Estimates from a network trained on simulations (not simulated directly).

Be4CMo2N4 (space group R3m, rhombohedral)
functional: ML-HSE
predicted band gap: 1.60 eV

Cr2Te2FCl (space group Pmm2)
functional: ML-HSE
predicted band gap: 0.00 eV

ZnMn6Te8 (space group P-3)
functional: ML-HSE
predicted band gap: 0.00 eV

TlNdMo2O8 (space group P4/nnc)
functional: ML-HSE
remark: 4f levels left out
predicted band gap: 4.52 eV

As2SeZn4 (space group Fd-3m, cubic)
functional: ML-HSEsol
predicted band gap: 0.73 eV

Rb3NaTl2Au6Se6 (space group Amm2)
functional: ML-HSE
predicted band gap: 2.19 eV

Ru2Zr (space group Fd-3m, cubic)
functional: ML-HSE
predicted band gap: 0.00 eV

MgPt9Sn2 (space group P4/mmm, tetragonal)
functional: ML-HSE
predicted band gap: 0.00 eV